# Neural-network predictions (not simulated directly)

Within ML-r²SCAN+rVV10, MgCaAl$_4$Se$_8$ [C2] is found to have a stiffness matrix element C$_{12}$ of 26 GPa.
Within ML-r²SCAN+rVV10, amorphous Mo45Y28Bi27 oxide (remark: a learned potential made the glass) is found to have an average coordination number of the cations of 5.71.